Q: What does ML-DFT-r2SCAN give for amorphous Hf94Si6 oxynitride with 30% N (remark: a learned potential made the glass)?
A: The static dielectric constant is 22.

Task: estimate the ML-r2SCAN+rVV10 result for triclinic C16H11ClN2GeTe2 (space group #2).
Answer: electron effective mass 4 m_e

Task: estimate the ML-r2SCAN+rVV10 with HSE06 band edges result for a Br-on-Se substitution in monoclinic indium selenide InSe (space group #12) (remark: further charges may be stable).
Answer: transition level above valence band (+1/0) 1.6 eV

Q: What does ML-DFT-r2SCAN give for Ni3HgSe6 (space group R3)?
A: The plasma frequency is 1.8 eV.